Estimated by a model fitted to DFT

* SmRh(110) (Pm3̄m)/NbAu₂(101̄0) (P6/mmm) interface: ML-predicted r2SCAN+rVV10 W_sep 3.61 J/m²
* Cu₆Sn₅(001) (C2/c)/HfTe₃(001) (P2₁/m) interface: ML-predicted r2SCAN+rVV10 W_sep 0.8 J/m²